Crystal	Symmetry	System	Functional	Remark	Result
amorphous Nb64Ba21Au15 oxynitride with 59% N	-	-	ML-r2SCAN	a learned potential made the glass	total dielectric constant (electronic + ionic) 25.2
ordered In0.5Ga0.5P	P-4m2	silicon substituting for phosphorus	ML-r2SCAN with HSE06 band edges	further charges may be stable	acceptor ionization energy (0/-) 0.18 eV